At the ML-r²SCAN level, the (21-30) face of AlIrO3 (space group P63/mmc, #194) shows an ionization energy of 4.90 eV. According to ML-r²SCAN, the (100) surface of La2Ni2Hf3O10 (space group Cmce) has an ionization energy of 3.57 eV. According to ML-r2SCAN+U+rVV10, the (101) face of cadmium hydroxyfluoride (Cd(OH)F) (space group Pnma, #62) has an ionization energy of 6.77 eV. According to ML-r²SCAN, the (100) surface of MgSc4Ti(AsO4)6 (space group P-1) has an ionization energy of 7.97 eV. At the ML-r²SCAN level, the (100) face of GeOs2Rh2Sb14Si (space group P21, #4) shows an ionization energy of 4.80 eV. According to ML-r2SCAN+U, the (021) face of potassium metavanadate (KVO3) (space group Pbcm, #57) has an ionization energy of 7.22 eV. At the ML-r²SCAN level, the (001) face of AgGaHg2Te4 (space group I-42m, #121) shows an ionization energy of 5.20 eV. According to ML-r²SCAN, the (010) surface of CdCuGe2O6 (space group C2/c) has an ionization energy of 6.71 eV. At the ML-r²SCAN level, the (110) face of LiP5 (space group Pnma, #62) shows an ionization energy of 4.86 eV. According to ML-r2SCAN+rVV10, the (100) face of HfSrTe3 (space group C2, #5) has an ionization energy of 5.12 eV. At the ML-r²SCAN level, the (01-12) face of molybdenum trioxide (MoO3) (space group R3c, #161) shows an ionization energy of 8.46 eV. At the ML-r²SCAN level, the (110) face of AcGa2LaO6 (space group P4/mmm, #123) shows an ionization energy of 6.34 eV.